Estimated by a model fitted to DFT

1. Pm3̄m TiIr₃ (100)/I4₁/a SrZnF₄ (001): surrogate r2SCAN+rVV10 (remark: this method failed a lab check: work of separation) work of separation 1.67 J m⁻²
2. R3̄m TlBiTe₂ (101̄4)/F4̄3m CdTe (100): surrogate r2SCAN+rVV10 work of separation 0.56 J m⁻²
3. C222₁ Y₃TaO₇ (010)/I4̄2d CaGeN₂ (001): surrogate r2SCAN+rVV10 work of separation 2.01 J m⁻²
4. Cmcm CaAg(001) on Pm-3m NbRh3(111): surrogate r2SCAN+rVV10 work of separation 2.72 J m⁻²
5. P63/mmc TaS2(0001) on R-3c NaNO3(0001): surrogate r2SCAN+rVV10 (remark: this method failed a lab check: work of separation) work of separation 0.19 J m⁻²
6. Pm3̄m SrHg (110)/Fm3̄m Li₂Te (111): surrogate r2SCAN+rVV10 (remark: this method failed a lab check: work of separation) work of separation 0.6 J m⁻²
7. I4/mcm Mo₅Si₃ (110)/Pnnm FeP₂ (010): surrogate r2SCAN+rVV10 (remark: this method failed a lab check: work of separation) work of separation 3.34 J m⁻²
8. P6₃/mcm Zr₅Si₃ (101̄0)/I4/mcm Ta₂B (101): surrogate r2SCAN+rVV10 work of separation 4.37 J m⁻²
9. P6₃/mmc Os (0001)/P3₁21 BaZnO₂ (0001): surrogate r2SCAN+rVV10 (remark: this method failed a lab check: work of separation) work of separation 1.18 J m⁻²
10. film of Ag (111) on Nb₂C (011̄1): surrogate r2SCAN+rVV10 (remark: this method has passed no lab check, and failed one on pairs that react) work of separation 2.42 J m⁻²
11. F4̄3m NiMnSb (111)/P6/mmm LaZn₅ (101̄0): surrogate r2SCAN+rVV10 work of separation 2.74 J m⁻²
12. Cmcm FeAl₆ (001)/P6₃/m Nb₃S₄ (101̄0): surrogate r2SCAN+rVV10 work of separation 1.9 J m⁻²
13. Fd3̄m Si (110)/R3c BiFeO₃ (112̄0): surrogate r2SCAN+rVV10 work of separation 2.41 J m⁻²
14. P6₃/mmc Tc (101̄0)/P2₁2₁2₁ BeO₂H₂ (001): surrogate r2SCAN+rVV10 (remark: this method failed a lab check: work of separation) work of separation 0.83 J m⁻²
15. Pnma Pt₃Ge₂ (100)/P4/mmm MnIr (110): surrogate r2SCAN+rVV10 work of separation 4.07 J m⁻²
16. film of Sr (001) on VB (101): surrogate r2SCAN+rVV10 (remark: this method has passed no lab check, and failed one on pairs that react) work of separation 1.95 J m⁻²